Machine-learning estimates, not calculations

alpha-quartz GeO2, pair made of a substitutional Ti impurity at the Ge site and an interstitial H atom (Ti_{Ge}–H_{i})
functional: surrogate HSE06 hybrid DFT
pair binding energy (neutral pair from neutral constituents, positive means attraction): 0.15 eV

monoclinic ordered Hf0.5Zr0.5O2 (space group Pc), pair made of a substitutional La impurity at the Hf site and a substitutional Lu impurity at the Hf site (La_{Hf}–Lu_{Hf}), modeled as an ordered alloy
functional: ML-HSE06 hybrid DFT
pair binding energy (n-type limit, EF = Ec, positive means attraction): -0.17 eV